Surrogate-model predictions

[ML-estimated DFT-r2SCAN] zinc-blende ZnTe (space group No. 216), migration of the hydrogen interstitial, singly negative: migration barrier = 0.81 eV
[ML-DFT-r2SCAN] tetragonal stannous oxide (space group No. 129), migration of the molybdenum interstitial, doubly positive: migration barrier = 1.05 eV
[surrogate DFT-r2SCAN] GeO2 (space group P3121), Cr migration by the interstitial mechanism, α-quartz, charge 0: migration barrier = 1 eV
[ML-estimated DFT-r2SCAN] zinc-blende gallium(III) phosphide (space group No. 216), migration of the hafnium interstitial, doubly positive: migration barrier = 1.58 eV
[ML-estimated DFT-HSE06] wurtzite gallium(III) nitride (space group No. 186), migration of the manganese interstitial, triply positive: migration barrier = 1.38 eV
[surrogate DFT-HSE06] wurtzite zinc(II) oxide (space group No. 186), zinc-vacancy-assisted migration of zinc-site silicon, doubly negative: migration barrier = 1.8 eV
[estimated DFT-r2SCAN] hcp titanium (space group No. 194), titanium-vacancy-assisted migration of titanium-site sulfur: migration barrier = 1.19 eV
[surrogate DFT-r2SCAN] Si2N2O (space group Cmc21), Te migration by the vacancy mechanism, orthorhombic, on N's site, paired with a vacancy of N, charge 0: migration barrier = 4.49 eV